Nb<sub>3</sub>TaV [#12] | ML-r²SCAN | estimated bandgap energy 0.00 eV